Surrogate-model predictions

Q: What does ML-r2SCAN+rVV10 give for I4/mmm Sr2ZnN2(110) on Fm-3m BaO(100)?
A: The work of separation is 0.59 J/m².

Task: estimate the ML-r2SCAN+rVV10 result for a MgTa2O6(100) [P42/mnm]/IrF3(10-11) [R-3c] stack.
Answer: work of separation 1.26 J/m²

Q: What does ML-r2SCAN+rVV10 give for a Cu(111) [Fm-3m]/CuBr(110) [F-43m] stack (remark: this method failed a lab check: work of separation)?
A: The work of separation is 0.99 J/m².

Task: estimate the ML-r2SCAN+rVV10 result for a GaN(11-20) [P63mc]/LuN(100) [Fm-3m] stack.
Answer: work of separation 1.14 J/m²

Task: estimate the ML-r2SCAN+rVV10 result for a NbIr(101) [P4/mmm]/RbLaS2(0001) [R-3m] stack (remark: this method failed a lab check: work of separation).
Answer: work of separation 0.28 J/m²

Task: estimate the ML-r2SCAN+rVV10 result for a KLaS2(0001) [R-3m]/ZnTe(111)B [F-43m] stack.
Answer: work of separation 0.55 J/m²

Task: estimate the ML-r2SCAN+rVV10 result for a Pd4S(001) [P-421c]/Cu3Au(100) [Pm-3m] stack.
Answer: work of separation 3.89 J/m²

Task: estimate the ML-r2SCAN+rVV10 result for Pm-3m HoTl(111) on I4/mmm Sr2TiO4(001) (remark: this method failed a lab check: work of separation).
Answer: work of separation 1.34 J/m²

Task: estimate the ML-r2SCAN+rVV10 result for a ZrSiS(001) [P4/nmm]/KF(100) [Fm-3m] stack (remark: this method failed a lab check: work of separation).
Answer: work of separation 0.23 J/m²

Q: What does ML-r2SCAN+rVV10 give for Y(0001) on a Zr-ended SrZrO3(010) (orthorhombic perovskite structure) substrate (remark: this method failed a lab check: a work of adhesion's change between two substrates)?
A: The work of separation is 1.88 J/m².

Task: estimate the ML-r2SCAN+rVV10 result for Ba(110) on an YB2(10−11) (aluminium diboride structure) substrate (remark: this method has passed no lab check, and failed one on pairs that react).
Answer: work of separation 1.41 J/m²

Q: What does ML-r2SCAN+rVV10 give for a SrMg(100) [Pm-3m]/Sr3SnO(100) [Pm-3m] stack?
A: The work of separation is 1.27 J/m².

Task: estimate the ML-r2SCAN+rVV10 result for Fd-3m Ti2C(100) on Fm-3m Ni(110).
Answer: work of separation 3.98 J/m²

Q: What does ML-r2SCAN+rVV10 give for I4/mmm Ca4Sb2O(001) on P2/c MgWO4(010)?
A: The work of separation is 0.94 J/m².

Q: What does ML-r2SCAN+rVV10 give for a Ta3Al2C(100) [P4132]/PtS(101) [P42/mmc] stack (remark: this method failed a lab check: work of separation)?
A: The work of separation is 3.08 J/m².

Q: What does ML-r2SCAN+rVV10 give for an In(101) [I4/mmm]/Bi2TeO5(100) [Aem2] stack (remark: this method failed a lab check: work of separation)?
A: The work of separation is 0.51 J/m².

Task: estimate the ML-r2SCAN+rVV10 result for a Co2MnSi(110) [Fm-3m]/Gd2BiO2(001) [I4/mmm] stack.
Answer: work of separation 2.7 J/m²

Q: What does ML-r2SCAN+rVV10 give for a Ca5P3O12F(0001) [P63/m]/InSb(111)A [F-43m] stack?
A: The work of separation is 0.6 J/m².

Task: estimate the ML-r2SCAN+rVV10 result for P-3m1 Ta2C(01-11) on Pm-3m CsAu(110) (remark: this method failed a lab check: work of separation).
Answer: work of separation 1.31 J/m²

Task: estimate the ML-r2SCAN+rVV10 result for P2/c YTaO4(001) on Pnnm PtO2(100).
Answer: work of separation 2 J/m²

Task: estimate the ML-r2SCAN+rVV10 result for a ZrH2(101) [I4/mmm]/Mo2N(100) [I41/amd] stack.
Answer: work of separation 2.89 J/m²

Task: estimate the ML-r2SCAN+rVV10 result for a CuTe(001) [Pmmn]/LaMg(110) [Pm-3m] stack.
Answer: work of separation 1.74 J/m²

Q: What does ML-r2SCAN+rVV10 give for Mg(0001) on a BaO-ended BaZrO3(001) (cubic perovskite structure) substrate (remark: this method failed a lab check: a work of adhesion's change between two substrates)?
A: The work of separation is 0.6 J/m².

Task: estimate the ML-r2SCAN+rVV10 result for P42/mnm CrO2(110) on Pnma BiCuS2(001) (remark: this method failed a lab check: work of separation).
Answer: work of separation 1.03 J/m²